Estimated by a model fitted to DFT

ML-HSE06 gives the 1NN complex of H at an interstitial site with one Na atom in an interstitial position in quartz-type GeO2 a complex binding energy, H_i(-1) + Na_i(+1) → H_i–Na_i(0) of 1.76 eV.

ML-estimated HSE06 gives La on Ga's site next to Zn on Ga's site in β-Ga2O3 a complex binding energy for total charge -1 of 0.11 eV.

ML-predicted HSE06 predicts that silver at a silicon site paired with a manganese atom at an interstitial site in silicon has a binding energy (positive if they attract) (between neutral defects) of 2.03 eV.

surrogate HSE06 predicts that fluorine at a silicon site beside carbon at a silicon site in 4H-SiC has a stabilization energy of the pair in C_Si(0) + F_Si(+2) → C_Si–F_Si(+2) of 1.06 eV.

estimated HSE06 gives Fe on Zr's site next to La on Zr's site in Hf0.5Zr0.5O2 in hafnia's polar orthorhombic form, with Hf and Zr in alternate (001) planes a stabilization energy of the pair in Fe_Zr(+1) + La_Zr(0) → Fe_Zr–La_Zr(+1) of 0.51 eV.

ML-predicted HSE06 predicts that the Ca_Ti-Ta_Ti complex in anatase TiO2 (I41/amd) has a binding energy (positive if they attract) (Fermi level at the conduction band's bottom) of 0.15 eV.

surrogate HSE06 predicts that Si at a site normally held by As paired with the Cu interstitial at nearest-neighbour distance in zinc-blende GaAs has a pair binding energy (Si_As(-1) + Cu_i(+1) → Si_As–Cu_i(0)) of 0.55 eV.

surrogate HSE06 predicts that one Ni atom in an interstitial position next to a single N atom replacing O in cuprite (Cu2O) has a defect-pair binding energy for N_O(0) + Ni_i(+1) → N_O–Ni_i(+1) of 1.17 eV.

ML-HSE06 predicts that the Mo-on-In substitution with an interstitial Co atom as its nearest neighbour in bixbyite In2O3 has a binding energy (positive if they attract) (Mo_In(+2) + Co_i(+2) → Mo_In–Co_i(+4)) of -1.38 eV.

surrogate HSE06 predicts that the nearest-neighbour configuration of the O interstitial and substitutional Te on the O site in alpha-quartz SiO2 (P3221) has a complex binding energy, Te_O(0) + O_i(0) → Te_O–O_i(0) of 2.91 eV.

surrogate HSE06 predicts that a complex of a single I atom replacing Te and one In atom in place of a host Cd atom at nearest-neighbour separation in zinc-blende CdTe has an energy released by the reaction I_Te(+1) + In_Cd(+1) → I_Te–In_Cd(+2) of -0.32 eV.

estimated HSE06 predicts that the first-neighbour pair formed by an extra Li atom between lattice sites and B on the Zr sublattice in monoclinic ZrO2 has a defect-pair binding energy for B_Zr(-2) + Li_i(0) → B_Zr–Li_i(-2) of 1.89 eV.

surrogate HSE06 gives La on the Al site paired with an extra, interstitial F atom in theta-Al2O3 (C2/m) a fixed-charge binding energy (q = +2) of 0.73 eV.

ML-HSE06 predicts that one Fe atom in place of a host Hf atom in the first coordination shell of Y occupying one Hf site in monoclinic HfO2 has a binding energy associated with Fe_Hf(+1) + Y_Hf(0) → Fe_Hf–Y_Hf(+1) of 0.48 eV.

ML-predicted HSE06 gives a nearest-neighbor pair of O on the P site and Al replacing an In atom in zinc-blende InP a binding energy in the neutral charge state of 0.2 eV.

ML-predicted HSE06 predicts that substitutional arsenic on the carbon sublattice paired with a sodium interstitial in C (Fd-3m) has a binding energy (positive if they attract) (As_C(+1) + Na_i(+1) → As_C–Na_i(+2)) of -1.29 eV.

estimated HSE06 gives As on N's site next to interstitial Ni in w-AlN a binding energy of the complex formed via As_N(0) + Ni_i(0) → As_N–Ni_i(0) of 0.42 eV.

ML-estimated HSE06 predicts that the Fe-on-Zn substitution in the first coordination shell of interstitial O in InGaZnO4 (P2/m) (an ordered alloy) has a binding energy, neutral complex from neutral partners of 0.35 eV.

ML-estimated HSE06 predicts that the B_Si-Li_i pair in β-Si3N4 has an energy gain upon B_Si(-1) + Li_i(+1) → B_Si–Li_i(0) of 1.13 eV.

surrogate HSE06 gives a single S atom replacing O and one Sr atom in place of a host Sc atom on neighbouring sites in cubic Sc2O3 (Ia-3) an energy released by the reaction S_O(+2) + Sr_Sc(-1) → S_O–Sr_Sc(+1) of 0.89 eV.

surrogate hybrid DFT (HSE06) predicts that Si on Al's site next to interstitial vanadium (V, which isn't a vacancy) in rhombohedral LaAlO3 (R-3c) has an Eb (Si_Al^1+ + vanadium_i^3+ -> (Si_Al–vanadium_i)^4+, positive means attraction) of -0.18 eV.

ML-predicted HSE06 gives Te on As's site next to W on In's site in In0.5Ga0.5As, with In and Ga in alternate (001) planes (the real alloy is mostly random) a binding energy for E_F pinned at the conduction band's bottom of -0.05 eV.

surrogate HSE06 gives a complex of one La atom in place of a host W atom and Sc occupying one W site at nearest-neighbour separation in 2H-WSe2 (P63/mmc) a charge-conserving binding energy for La_W(+1) + Sc_W(0) → La_W–Sc_W(+1) of 1.26 eV.

ML-predicted HSE06 gives a Ge atom at an interstitial site beside substitutional Ag on the Ge sublattice in germanium a binding energy at E_F = the valence band's top of 1.96 eV.

estimated HSE06 predicts that a Ga atom occupying a Mg site beside Fe substituting for Mg in MgO (Fm-3m) has an energy lowering upon pairing, Fe_Mg(0) + Ga_Mg(+1) → Fe_Mg–Ga_Mg(+1) of 0.09 eV.

ML-estimated HSE06 gives a complex of a Cl atom occupying a S site and a Ga_W substitution in 2H-WS2 (P63/mmc) a binding energy for all-neutral constituents of 2.11 eV.

ML-estimated HSE06 gives Sr replacing a La atom beside a F atom occupying an O site in hexagonal La2O3 a binding energy (positive if they attract) (Fermi level at the conduction band's bottom) of 0.09 eV.

surrogate HSE06 gives sulfur at an oxygen site beside iron substituting for beryllium in wurtzite BeO (P63mc) a binding energy of the complex formed via Fe_Be(-1) + S_O(0) → Fe_Be–S_O(-1) of 0.87 eV.

ML-HSE06 predicts that the Mg_Sn-Fe_i complex in rutile SnO2 has a fixed-charge binding energy (q = 0) of 2.78 eV.

ML-predicted HSE06 gives Ca in place of one Si atom beside Au replacing a Si atom in zinc-blende SiGe (an ordered alloy) an association energy for Au_Si(0) + Ca_Si(0) → Au_Si–Ca_Si(0) of 0.47 eV.

ML-HSE06 predicts that an extra Fe atom between lattice sites paired with Cd on the Y sublattice at nearest-neighbour distance in cubic Y2O3 (Ia-3) has a binding energy of the -3 complex of 0.64 eV.

surrogate HSE06 predicts that the Ag_Mo-La_Mo complex in 2H-MoS2 (P63/mmc) has a Fermi-level-dependent binding energy at the valence band's top of 1 eV.